Estimates from a network trained on simulations for materials that may not exist (not first-principles results)

Task: estimate the ML-r2SCAN meta-GGA result for the a-Al2O3–NiRh interface (remark: a learned potential made the glass; this method failed a lab check).
Answer: effective work function 4.63 eV

Q: What does ML-r2SCAN meta-GGA give for Ag2BrF6 (P2_1/c)?
A: The formation energy is -1.11 eV/atom.